| Crystal | Space group | Case | Theory | Remark | Result |
|---|---|---|---|---|---|
| C4F10Br4NbSe2 | P21 | - | ML-DFT-HSE06 | - | estimated band-gap energy 2.08 eV |
| V2GeO7 | P63/m | - | ML-DFT-r2SCAN | - | G 34.4 GPa |
| amorphous Hf0.45Si0.26Al0.18Y0.11O0.742N0.742 | - | - | ML-r2SCAN+rVV10 | a learned potential made the glass | Young's modulus 154 GPa |
| Sc3Ga2TlSn6(010) | Cmmm | - | ML-r2SCAN+rVV10 | - | surface energy γ 0.75 J m-2 |
| orthorhombic Pt2Ge3(100) deposited on hexagonal C(0001) | - | - | ML-r2SCAN+rVV10 | this method failed a lab check | interfacial work of separation 0.43 J m-2 |
| TiRh2 | Pnma | neutral Ti vacancy, Ti-rich | ML-DFT-r2SCAN | - | formation enthalpy 3.91 eV |
| LaZrPt3 | Cmcm | - | ML-DFT-r2SCAN | - | estimated band-gap energy 0.00 eV |
| CsCl-type TbZn(110) deposited on triclinic CaGe2O5(100) | - | - | ML-r2SCAN+rVV10 | this method failed a lab check | interfacial work of separation 3.12 J m-2 |
| amorphous Si0.62Hf0.25K0.13O0.865N0.627 | - | - | ML-r2SCAN+rVV10 | a learned potential made the glass | formation energy per atom (E_form) -2.26 eV/atom |
| Cs2SrCl4(114) | I4/mmm | - | ML-r2SCAN+D4 | - | surface energy γ 0.22 J m-2 |
| Ca4V2O9 | P-3c1 | - | ML-DFT-r2SCAN | - | low-frequency dielectric constant 22.7 |
| CaCO3 | R-3c | - | ML-DFT-r2SCAN | - | high-frequency dielectric constant ε∞ (r2SCAN) 2.63 |